hexagonal Hf<sub>5</sub>Zr<sub>5</sub>Ru<sub>3</sub>Rh<sub>3</sub>C<sub>2</sub> [P6<sub>3</sub>/mcm], (10-10) face
functional: ML-r2SCAN
work function: 3.84 eV

tetragonal BeAlBS<sub>4</sub> [I-4], sulfur vacancy defect, at the allowed chemical potentials that minimize its formation energy
functional: ML-r2SCAN with HSE06 band edges
remark: further charges may be stable
formation energy with Fermi level in mid gap: 2.96 eV

TiGe15 [P-1], (1-10) surface
functional: ML-r2SCAN+rVV10
work function: 4.71 eV

triclinic C<sub>12</sub>H<sub>9</sub>Br<sub>2</sub>NO<sub>2</sub>S [P-1]
functional: ML-r2SCAN
bulk modulus: 10.6 GPa

S solute in hcp Co at 600 K
functional: ML-r2SCAN
free energy of segregation to grain boundaries: -0.95 eV

TiAlN<sub>2</sub>(001) (P4/mmm) [rock salt (100)] on a lead telluride (100) (Fm-3m) substrate
functional: ML-r2SCAN+rVV10
remark: this method failed a lab check
work of separation: 1.02 J/m²

amorphous Tb0.6Y0.4O1.5 on 4H-SiC
functional: ML-r2SCAN with hybrid band edges
remark: a learned potential made the glass; this method failed a lab check; 4f levels left out
electron barrier: -0.21 eV

monoclinic BeMoO<sub>4</sub> [C2/m]
functional: ML-r2SCAN
energy of formation: -2.34 eV/atom

monoclinic Cu<sub>3</sub>Ga<sub>3</sub>Te<sub>4</sub>Se<sub>2</sub> [C2], silicon on the selenium site
functional: ML-HSE06
remark: further charges may be stable
transition level above valence band (0/-1): 0.31 eV

hexagonal NiZnGe [P6<sub>3</sub>/mmc]
functional: ML-r2SCAN
phonon-limited resistivity at 300 K: 16.9 μΩ cm

PtBaH₃(001) surface [C2/c]
functional: ML-r2SCAN+rVV10
surface energy: 0.53 J/m2

AgMg(110) bonded to Ta-ended tantalum nitride (10−12) (tungsten carbide structure)
functional: ML-r2SCAN+rVV10
remark: this method failed a lab check
work of separation: 2.69 J/m²

NbRuSb [F-43m], Mn on Sb's site, in the growth that favours it most
functional: ML-r2SCAN with HSE06 band edges
remark: further charges may be stable
formation energy with Fermi level in mid gap: 2.23 eV

hexagonal Zr<sub>6</sub>PdTe<sub>2</sub> [P-62m]
functional: ML-r2SCAN
phonon-limited resistivity at 300 K: 62 μΩ cm

F-43m BAs(110) on R-3 MgTiO3(10-14)
functional: ML-r2SCAN+rVV10 with HSE06 band edges
valence offset (film less substrate): 4.15 eV

monoclinic TlAl<sub>3</sub>P<sub>4</sub> [Cm], (010) face, from the bulk band edges
functional: ML-HSE06
ionization energy: 5.70 eV